Q: What does ML-DFT-r2SCAN give for the (110) surface plane of tetragonal Y4Ru3Au (P4/mmm)?
A: The vacuum work function is 3.60 eV.

Task: estimate the ML-DFT-r2SCAN result for Sr2Ni3Ga4Ge (R3).
Answer: formation energy per atom -0.44 eV/atom